Approximate values: calculated results with some random noise added.

For Mo5Si3 on GaSb(001) (remark: this method failed its lab check), we find the approximate r2SCAN with HSE06 band edges E_c − E_F at the interface to be about 0.51 eV.
Approximate r2SCAN with HSE06 band edges predicts the E_c − E_F at the interface for NbSi2 in contact with InP(110) (remark: this method failed a lab check: a barrier's change between two contacts on one III–V crystal; this method failed a lab check: a barrier's change between two nitrides or other such compounds on Si or Ge) to be about 0.16 eV.
Approximate r2SCAN with HSE06 band edges | ErAu on β-Ga2O3(100) (remark: this method failed its lab check; 4f levels left out) | E_c − E_F at the interface | 0.18 eV
The E_c − E_F at the interface that approximate r2SCAN with HSE06 band edges assigns to TaPt2 in contact with SiGe(100) (remark: this method failed its lab check) is about 0.75 eV.
Approximate r2SCAN with HSE06 band edges | TiB2 in contact with 3C-SiC(100) (remark: this method failed its lab check) | E_c − E_F at the interface | -0.74 eV
The value we adopt for the approximate r2SCAN+rVV10 with HSE06 band edges E_c − E_F at the interface of a V3B2(110) [P4/mbm]/CaMg2N2(0001) [P-3m1] Schottky contact (remark: this method failed a lab check: a barrier's change between two metals on one substrate) is 1.23 eV.
The predicted E_c − E_F at the interface for a ScAl3(110) [Pm-3m]/NaAlF4(010) [Cmcm] Schottky contact (remark: this method failed a lab check: a barrier's change between two metals on one substrate), using approximate r2SCAN+rVV10 with HSE06 band edges, is 1.3 eV.
For a system consisting of Hf on AlGaSb2(110) (remark: this method failed a lab check: a barrier's change between two contacts on one III–V crystal; this method failed a lab check: a barrier's change between two nitrides or other such compounds on Si or Ge), the approximate r2SCAN with HSE06 band edges E_c − E_F at the interface is about 0.1 eV.
